La2WO6 (Pmn21), Cl on O's site | ML-r2SCAN with HSE06 band edges (remark: further charges may be stable) | transition level above valence band (+1/0) 3.45 eV